Estimated by a model fitted to DFT

Crystal & System & Method & Remark & Result \\
\hline
m-hafnium dioxide & defect pair of substitutional carbon on the hafnium site and substitutional niobium on the hafnium site (C_Hf–Nb_Hf) & surrogate HSE06 & shallow levels aren't counted & transition level ε(+2/+1) measured from the VBM 0.55 eV \\
θ-aluminium oxide & migration of the cobalt interstitial, 1+ charge state & surrogate r2SCAN & - & migration barrier 0.3 eV \\